Calculated results with some random noise added

Calculations on substitutional Ga on the Al sublattice next to Mg substituting for Al in theta-Al2O3 (C2/m) with approximate HSE06 yield a ε(0/-1) − E_V of 0.75 eV.